According to ML-r2SCAN+rVV10 shifted to the HSE06 gap, C6H4Ag2N4 (space group No. 14) has a Abbe number of 17. According to ML-r2SCAN, strontium titanium oxide (SrTiO3) (space group No. 160) (temperature: 300 K) has a lattice thermal conductivity in 100 nm grains of 6 W/(m K). According to ML-r2SCAN, La3Ti4Pt4 intermetallic (space group No. 71) has a width of hyperbolic range of 0.00 eV. According to ML-r2SCAN, Mn13Cr3Sn3Ru intermetallic (space group No. 221) has a rms Fermi velocity of 3.0 ×10⁵ m/s. According to ML-r2SCAN, copper niobium silicide (CuNb3Si2) (space group No. 65) has an elastic constant (C13) of 148 GPa. According to ML-HSE06+SOC, the junction between AlAs and GaAs1−xSbx (x = 0.8125) on a (001) GaAs substrate has an estimated second layer's gap of 0.60 eV. According to ML-r2SCAN+U and HSE06, RbLiMn2Si4O12 (space group No. 12) has a highest polar longitudinal frequency of 1199 cm-1. At the ML-r2SCAN level, CuFeCr4Se4Te4 (space group F-43m) shows a mean sound speed of 2.5 km/s. At the ML-r2SCAN+rVV10 shifted to the HSE06 gap level, KSrBr3 (space group P21/m) shows an estimated onset above band gap of 0.11 eV. According to ML-r2SCAN, Li2Mg4Zn9Cu6 intermetallic (space group No. 12) has a wavelength (dip in reflectance) of 547 nm. According to ML-r2SCAN with HSE06's shift, melt-quenched amorphous B2O3-GeO2 (molar ratio 53.8:46.2) (remark: a learned potential made the glass; this method failed a lab check) has a refractive index at 633 nm of 1.52. At the ML-r2SCAN level, Li2MgBe4Tl2Se9 (space group No. 63) shows a r2SCAN gap without the coupling of 1.3 eV. At the ML-r2SCAN level, RaHfSi3O9 (space group No. 188) shows a largest harvesting figure of 0.4 GPa. At the ML-r2SCAN level, VOF3 (space group P212121) shows a largest thickness coupling k2 of 1.8 %. According to ML-r2SCAN+rVV10, a Nb3Te (110)/Ga2AsP (001) [zincblende (100)] junction has an interface dipole of -0.9 eV. At the ML-r2SCAN level, magnesium nickel phosphide (Mg2Ni3P) (space group No. 166) shows a largest spin moment within a sphere of 0.2 μB.